{"formula": "K4SrU3S12", "sg": "Im-3m", "xc": "ML-HSE06", "high-frequency dielectric constant ε∞": 7.0}
{"formula": "FeO3Sb", "sg": "No. 161", "xc": "ML-r2SCAN+U", "average linear thermal expansion coefficient at room temperature [ppm/K]": 8}
{"formula": "cubic ZnS(111)B/trigonal Y2O3(0001) heterojunction, fit 2", "xc": "ML-r2SCAN+rVV10 with HSE06 band edges", "Ev(film) - Ev(substrate) [eV]": 0.8}
{"formula": "CuMn3O7", "sg": "No. 2", "xc": "ML-r2SCAN+U", "modulus of elasticity in shear [GPa]": 67}
{"formula": "Ca2La4N6Ni3(001) surface", "sg": "No. 71", "xc": "ML-PBEsol", "surface energy σ [J/m2]": 1.0}
{"formula": "Sc3Ti on amorphous Al2O3 with 7 O/nm² between them", "xc": "ML-r²SCAN", "remark": "a learned potential made the glass", "unrelaxed interfacial separation energy per unit area [J/m2]": 2.8}
{"formula": "AgF6Sb", "sg": "No. 2", "case": "neutral Ag-site vacancy (VAg), at the Ag-rich extreme", "xc": "ML-r²SCAN", "formation energy E_f [eV]": 1.7}
{"formula": "Cl3NbSe", "sg": "No. 13", "xc": "ML-r2SCAN and r2SCAN+rVV10", "high-frequency dielectric constant ε∞": 4.7}
{"formula": "kesterite-type Cu2GeTe4Zn", "case": "Cu diffusing interstitially, path: the easiest", "xc": "ML-r2SCAN+rVV10 on a learned potential's paths", "Em [eV]": 0.2}
{"formula": "Lu3NdO12U2(010) surface", "sg": "No. 13", "xc": "ML-r²SCAN", "surface energy σ [J/m2]": 0.9}
{"formula": "Zn0.1875Cd0.8125Se/Cd0.125Mg0.875Se on InP(001)", "xc": "ML-HSE06 + spin-orbit coupling", "remark": "this method failed a lab check", "Ev(first layer) - Ev(second layer) [eV]": 0.7}
{"formula": "CoCu5O11TeV2", "sg": "No. 143", "case": "temp. 300 K", "xc": "ML-r2SCAN+U", "lattice thermal conductivity κ_pure of isotopically pure material [W/(m·K)]": 1.6}